At the ML-r²SCAN, against HSE06's band edges level, the point defect $\mathrm{Co_{Y}}$ in O$_{6}$Sc$_{3}$Y in No. 206 shows a deepest defect level measured from the nearest band edge of 2.25 eV.
At the ML-r²SCAN, against HSE06's band edges level, the point defect $\mathrm{Rh_{Ga}}$ in Ga$_{2}$O$_{3}$ in No. 12 shows a deepest defect level measured from the nearest band edge of 1.48 eV.
According to ML-r²SCAN+rVV10, against HSE06's band edges, the point defect $\mathrm{Cl_{i}}$ in FrNbS$_{4}$Sr in No. 62 has a deepest defect level measured from the nearest band edge of 1.31 eV.
At the ML-r²SCAN+rVV10, against HSE06's band edges level, Sb on P's site in GeP2N4 in Pna21 shows a deepest defect level measured from the nearest band edge of 1.21 eV.
At the ML-r²SCAN, against HSE06's band edges level, the point defect $\mathrm{In_{i}}$ in Ca$_{6}$OSn$_{2}$ in No. 225 shows a deepest defect level measured from the nearest band edge of 0.208 eV.
At the ML-r²SCAN+rVV10, against HSE06's band edges level, the point defect $\mathrm{Cl_{i}}$ in InLa$_{7}$Sb$_{8}$ in No. 216 shows a deepest defect level measured from the nearest band edge of 0.140 eV.
At the ML-r²SCAN+rVV10, against HSE06's band edges level, interstitial B in Ga4Sb3As in I-42m shows a deepest defect level measured from the nearest band edge of 0.242 eV.
According to ML-r²SCAN, against HSE06's band edges, the point defect $\mathrm{H_{i}}$ in Al$_{2}$O$_{5}$Si in No. 2 has a deepest defect level measured from the nearest band edge of 2.76 eV.
According to ML-r²SCAN, against HSE06's band edges, the point defect $\mathrm{Al_{Si}}$ in Be$_{2}$S$_{2}$SiTe$_{2}$Zn in No. 5 has a deepest defect level measured from the nearest band edge of 0.363 eV.
At the ML-r²SCAN, against HSE06's band edges level, the point defect $\mathrm{H_{i}}$ in Cu$_{3}$PSe$_{4}$ in No. 31 shows a deepest defect level measured from the nearest band edge of 0.405 eV.
According to ML-r²SCAN, against HSE06's band edges, Li on Mg's site in Mg2SeS in P63/mmc has a deepest defect level measured from the nearest band edge of 0.370 eV.
At the ML-r²SCAN, against HSE06's band edges level, K on Ba's site in Ba3PtZrSe2S4 in Cc shows a deepest defect level measured from the nearest band edge of 0.466 eV.
At the ML-r²SCAN, against HSE06's band edges level, the point defect $\mathrm{P_{S}}$ in BeCuKSSe$_{3}$Ti in No. 40 shows a deepest defect level measured from the nearest band edge of 0.58 eV.
At the ML-r²SCAN, against HSE06's band edges level, the point defect $\mathrm{Na_{i}}$ in Ag$_{3}$CsS$_{2}$ in No. 12 shows a deepest defect level measured from the nearest band edge of 0.175 eV.
At the ML-r²SCAN, against HSE06's band edges level, the point defect $\mathrm{Pt_{Zn}}$ in SZn in No. 186 shows a deepest defect level measured from the nearest band edge of 1.43 eV.
At the ML-r²SCAN+rVV10, against HSE06's band edges level, the point defect $\mathrm{Bi_{Te}}$ in Cd$_{3}$MgTe$_{4}$ in No. 38 shows a deepest defect level measured from the nearest band edge of 0.81 eV.